Estimated by a model fitted to DFT

{"compound": "β-Ga2O3", "system": "oxygen interstitial beside molybdenum at a gallium site", "method": "ML-HSE06", "binding energy for Mo_Ga(+2) + O_i(0) → Mo_Ga–O_i(+2) [eV]": 0.27}
{"compound": "monoclinic ZrO2", "space_group": "P21/c", "system": "Nb on Zr's site next to O on Zr's site", "method": "estimated HSE06", "pair binding energy (Nb_Zr(+1) + O_Zr(0) → Nb_Zr–O_Zr(+1)) [eV]": 0.36}
{"compound": "HfO2", "space_group": "Pca21", "system": "Cu atom at an interstitial site beside Y in place of one Hf atom", "method": "ML-predicted HSE06", "complex binding energy with E_F at mid-gap [eV]": 0.3}
{"compound": "SiO2", "space_group": "P3221", "system": "migration of interstitial Fe, α-quartz, charge 0", "method": "ML-estimated HSE06", "migration energy [eV]": 0.25}
{"compound": "4H-SiC", "system": "Mg-on-Si substitution in the first coordination shell of substitutional As on the Si site", "method": "surrogate HSE06", "binding energy (positive if they attract) (As_Si(+1) + Mg_Si(-1) → As_Si–Mg_Si(0)) [eV]": 0.55}
{"compound": "Hf0.5Zr0.5O2 in hafnia's polar orthorhombic form, with Hf and Zr in alternate (001) planes", "system": "nearest-neighbour configuration of an interstitial N atom and substitutional Be on the Hf site", "method": "ML-predicted HSE06", "binding energy (positive if they attract) (Be_Hf(-2) + N_i(-1) → Be_Hf–N_i(-3)) [eV]": 0.15}
{"compound": "diamond cubic Si", "space_group": "Fd-3m", "system": "Mg on Si's site next to interstitial H", "method": "estimated HSE06", "binding energy for Mg_Si(-2) + H_i(+1) → Mg_Si–H_i(-1) [eV]": 1.76}